To the reader: each result here is what a machine-learned model estimates the named functional would give, not a calculation or measurement. Some random noise has been added.

With the estimated r2SCAN+rVV10 functional, the relaxed work of separation (cost per unit area of detaching the film, with the impurity on the more favourable face) for the Ta(110)/HfO2(001) (baddeleyite structure) interface after the addition of Cl at a coverage of 1.00 ML (remark: this method failed a lab check: a work of adhesion's change between two substrates) works out to 0.8 J/m2.
Note that the estimated r2SCAN relaxed separation energy per unit area for a layer of Ag(001) on a substrate of WO2(111) (tugarinovite structure) with Cr at 11.9 atoms per nm² sandwiched between them (remark: not checked against measurements) is 2.02 J/m².
Estimated relaxed work of separation (cost per unit area of detaching the film, with the impurity on the more favourable face) for the Ru(0001)/tugarinovite-type MoO2(100) interface after the addition of 13.4 Al atoms per square nanometre (remark: this method has passed no lab check, and failed one on pairs that react) (estimated r2SCAN+rVV10): 2.8 J/m2.
Modelling the Sb(0001)/cubic perovskite-type KMgF3(110) interface with 3.0 C atoms per square nanometre (remark: not checked against measurements) with estimated r2SCAN, one finds that the relaxed separation work is 0.1 J/m².
Next is Ru(0001) bonded to TaB(111) (CrB structure) with 8.2e14 atoms/cm² of F in between (remark: this method has passed no lab check, and failed one on pairs that react), where estimated r2SCAN+rVV10 puts the work of separation after relaxation at about 0.8 J/m².
